## LiTlTe2 (lithium thallium telluride) in I-42d, (110) slab
ML-r2SCAN+rVV10 results
ionization potential: 5.54 eV

## Bi2B8O15 in P-1, (001) surface
ML-r²SCAN results
ionization potential: 6.01 eV